| Compound | Space group | Case | Functional | Migration barrier E_m [eV] |
|---|---|---|---|---|
| Al2S3 | C2/m, #12 | vacancy-mediated S self-diffusion, ion charge: -2, path: the easiest | ML-r2SCAN+rVV10 on a learned potential's paths | 1.39 |
| Bi2MgO6 | P-31m, #162 | Mg diffusing interstitially, ion charge: 2, path: the easiest | ML-HSE06 on a learned potential's paths | 1.41 |
| CrV3 | Immm, #71 | vacancy-mediated Cr self-diffusion, path: the easiest | ML-r2SCAN on a learned potential's paths | 1.36 |
| PtBaO3 | Pnma, #62 | vacancy-mediated O self-diffusion, ion charge: -2, path: the easiest | ML-HSE06 on a learned potential's paths | 1.44 |
| In4NiBa | Pmma, #51 | vacancy-mediated Ni self-diffusion, path: the easiest | ML-r2SCAN on a learned potential's paths | 1.62 |
| SnZr3O8 | P-4m2, #115 | O diffusing interstitially, path: the easiest | ML-r2SCAN on a learned potential's paths | 1.06 |
| InGe7 | P-43m, #215 | vacancy-mediated Ge self-diffusion, path: the easiest | ML-r2SCAN on a learned potential's paths | 0.47 |
| BaPd2Se3 | P212121 | Se migration by the vacancy mechanism, path: the easiest | ML-HSE06 on a learned potential's paths | 0.86 |
| ZnMgCa | Pnma, #62 | Zn diffusing interstitially, path: the easiest | ML-r2SCAN on a learned potential's paths | 0.31 |
| MgSe | F-43m, #216 | Mg diffusing interstitially, ion charge: 2, path: the easiest | ML-r2SCAN on a learned potential's paths | 0.89 |
| Ca5Mg | P6322, #182 | vacancy-mediated Ca self-diffusion, path: the easiest | ML-r2SCAN on a learned potential's paths | 0.31 |
| Al14ZnP16 | Imma, #74 | Zn diffusing interstitially, ion charge: 2, path: the easiest | ML-r2SCAN on a learned potential's paths | 0.62 |
| Cd7CaTe8 | F-43m, #216 | Ca diffusing interstitially, ion charge: 2, path: the easiest | ML-r2SCAN+rVV10 on a learned potential's paths | 0.70 |
| Nb5Sr2Br9 | P4/mmm, #123 | vacancy-mediated Br self-diffusion, path: the easiest | ML-r2SCAN on a learned potential's paths | 0.71 |
| Mn4OBr6 | I4/m, #87 | vacancy-mediated Br self-diffusion, ion charge: -1, path: the easiest | ML-HSE06 on a learned potential's paths | 0.53 |
| Nb3CdS6 | P63/mcm, #193 | vacancy-mediated S self-diffusion, path: the easiest | ML-r2SCAN on a learned potential's paths | 1.55 |